A fitted model's guesses for known or invented materials

With ML-r²SCAN+rVV10 with HSE06 band edges, we obtain for a Nb$_2$GaC(0001) contact on TiNiSn(100) (remark: this method failed a lab check) an n-type barrier height of 0.11 eV. Calculations on a Cu(100) contact on BeTe(110) with ML-r²SCAN+rVV10 with HSE06 band edges (remark: this method failed a lab check) yield an n-type barrier height of 1.34 eV. With ML-r²SCAN+rVV10 with HSE06 band edges, we obtain for an Ir$_4$Si$_5$(001) contact on SiGe(110) (remark: this method failed a lab check) an n-type barrier height of 0.94 eV. With ML-r²SCAN+rVV10 with HSE06 band edges, we obtain for a Pd(111) contact on Gd$_3$NbO$_7$(010) (remark: this method failed a lab check; 4f levels left out) an n-type barrier height of 2.36 eV.